Neural-network predictions for real and hypothetical materials (not calculations)

| compound | symmetry | method | predicted energy band gap [eV] |
|---|---|---|---|
| K2US6 | P-31m | ML-DFT-HSE06 | 2.13 |